# Surrogate-model predictions for known or invented materials

When Si(100) contacted by Hf2Ga3, with interfacial Te is calculated with ML-r²SCAN, the interfacial energy γ is 1.0 J m-2.
When single-layer InSe in contact with Ru(11-20) is calculated with ML-r2SCAN+rVV10 with HSE06 band edges (remark: this method failed a lab check), the electron injection barrier is 1.0 eV.
We ran ML-HSE on Fe3MoSe8 (Cm) and found that its estimated band gap is 0.0 eV.
We ran ML-HSE on Ac3LaMo3WBr4O16 (P-1) and found that its estimated band gap is 3.2 eV.